At the ML-r2SCAN+U level, In$_2$GaFeO$_6$ (P1, triclinic) shows a hole mass of 4 m_e. At the ML-r2SCAN+rVV10 level, Sn$_4$GeSe$_6$ (Cc, monoclinic) shows a hole mass of 0.8 m_e. According to ML-r2SCAN+rVV10, C$_{14}$H$_{12}$I$_2$O$_4$SPt (P$\bar{1}$, triclinic) has a hole mass of 6 m_e. According to ML-r2SCAN, Li2BaPH (Cmcm) has a hole mass of 0.6 m_e. At the ML-r2SCAN+rVV10 level, Cs$_4$HgP$_2$ (R$\bar{3}$m, rhombohedral) shows a hole mass of 1.6 m_e. According to ML-r2SCAN+rVV10, CrK$_2$F$_{12}$ (P$\bar{1}$, triclinic) has a hole mass of 15 m_e. At the ML-r2SCAN+U level, SrGe$_2$F$_6$ (C2/m, monoclinic) shows a hole mass of 2.9 m_e. At the ML-r2SCAN+rVV10 level, Ba2CaIn2N4 (C2/m) shows a hole mass of 1.3 m_e. At the ML-r2SCAN+rVV10 level, C15H18BrNO4S (P21) shows a hole mass of 12 m_e. According to ML-r2SCAN+rVV10, Fr2AuBr7 (Pmm2) has a hole mass of 1.8 m_e. At the ML-r2SCAN level, SrBe(PO$_4$)F (P2$_1$/c, monoclinic) shows a hole mass of 11 m_e. According to ML-r2SCAN+rVV10, SrPbSe2 (Pmn21) has a hole mass of 0.4 m_e.